Estimates for ideal, clean interfaces

{"formula": "F4̄3m GaSb(110)/Pnma PbBr₂(100)", "xc": "estimated r2SCAN+rVV10", "W_sep [J/m²]": 0.31}